Machine-learning estimates, not calculations

compound, method, remark, result
I4/mmm TiH2(112) on Fm-3m CaF2(111), ML-r2SCAN+rVV10, this method failed a lab check: work of separation, separation work 0.68 J/m2
AuBr(001) deposited on CuAlTe2(110), ML-r2SCAN+rVV10, -, separation work 0.25 J/m2
Mo(110) bonded to C40-structured TaSi2(10−11), ML-r2SCAN+rVV10, "this method has passed no lab check, and failed one on pairs that react", ideal work of separation (W_sep) 4.29 J/m2
Pm-3n Nb3Pt(111) on P-3m1 MgBr2(0001), ML-r2SCAN+rVV10, this method failed a lab check: work of separation, separation work 0.52 J/m2
HfH2(112) deposited on ZrTe2(0001), ML-r2SCAN+rVV10, -, separation work 1.09 J/m2
HoRh(111) deposited on ErAs(100), ML-r2SCAN+rVV10, -, separation work 2.09 J/m2
Mo3Si(110) deposited on WC(11-20), ML-r2SCAN+rVV10, -, separation work 5.05 J/m2
HoTl(100) deposited on InBr(010), ML-r2SCAN+rVV10, this method failed a lab check: work of separation, separation work 1.66 J/m2
Ru(0001) deposited on Sc2C(10-10), ML-r2SCAN+rVV10, -, separation work 3.25 J/m2
CaMg2Sb2(0001) deposited on tetragonal BaTiO3(110), ML-r2SCAN+rVV10, -, separation work 1.1 J/m2
ZnSe(111)B deposited on MgBr2(0001), ML-r2SCAN+rVV10, -, separation work 0.28 J/m2
hexagonal NbN(10-11) deposited on Th2N2Te(102), ML-r2SCAN+rVV10, this method failed a lab check: work of separation, separation work 1.69 J/m2